Rough figures, taken from calculations and perturbed at random.

In this work, the valence offset (film less substrate) for the CaMnO3(001)/CaCN2(01-12) heterojunction at the approximate r2SCAN+rVV10 with HSE06 band edges level is about -1.22 eV.
Checked the approximate r2SCAN segregation energy (from the interior of AlN) for Be incorporated on Al or Ga sites at the AlN/GaN(0001) heterojunction interface (2.85×10¹⁴ per cm²) and got about -0.4 eV.
Note that the approximate r2SCAN upper bound on the migration barrier (in all three dimensions) for hafnium interstitial migration in 4H-silicon carbide (P63mc, no. 186, net charge 0) (remark: The lowest form's or the saddle's largest moves, in the smaller cell and then in HSE06, add up to over 0.8 Å, so HSE06's value is less sure) is 2.7 eV.
Approximate r2SCAN with HSE06 band edges puts the electron barrier for LaH2 on β-Ga2O3(100) (remark: this method failed its lab check) at -0.13 eV.
Within approximate r2SCAN+rVV10 with HSE06 band edges, the electron barrier for a Cu3Al(100)/ZnSb2O6(101) stack (remark: this method failed a lab check: a barrier's change between two metals on one substrate) comes to 0.0 eV.
